Estimates, from a fitted model

Columns: ML-estimated Young's modulus [gigapascals]; ML-estimated formation enthalpy per atom [eV/atom]; ML-estimated Debye temperature θ_D [K]
HfNbTaZrVC₅ = 455 -0.83 602
Fe₀.₉₁Si₀.₀₉ = 205 -0.09 445
Ge₀.₈Sn₀.₂ = 95 0.02 309
YbGa₃C₃ = 213 -0.19 436
HfIrSb = 196 -1.02 274
Fe₀.₃₂Pd₀.₆₈ = 167 -0.15 317
Gd₂SrAl₀.₄Fe₁.₆O₇ (I4/mmm, no. 139) = 182 -3.01 449
DyCo₁₂Os₄ = 241 -0.03 377
Eu₇Au₃ = 30.7 -0.62 131
Y₂Zr₂O₇ (yttrium zirconate) = 233 -3.84 582
ZrTlNiO₅ = 154 -1.99 370
Al₀.₂₆₈Ta₀.₃₃Co₀.₃₃₅Sn₀.₀₆₇ = 232 -0.40 353
Fe₄Zr₅Rh = 133 -0.34 322
Ba4Mn3Ge5O17 = 86 -2.45 347
Co₁₃Si₀.₀₁Zn₁₂₅.₉₉ = 121 -0.10 321
Ba₂SnGe₂ = 52 -0.64 199
LaY₂TaO₇ = 205 -3.74 463
Ti₀.₆₈Ga₀.₃₂ = 165 -0.40 430
Ti₀.₉₇In₀.₀₃ = 119 -0.04 397
BiN₃O₆ = 31.1 -0.38 215
Ta0.32V0.68C = 487 -0.62 768
Ta2CuN = 263 -0.56 326
KSmMo₂S₈ = 31.0 -1.03 205
Sr3WN4 = 84 -1.09 294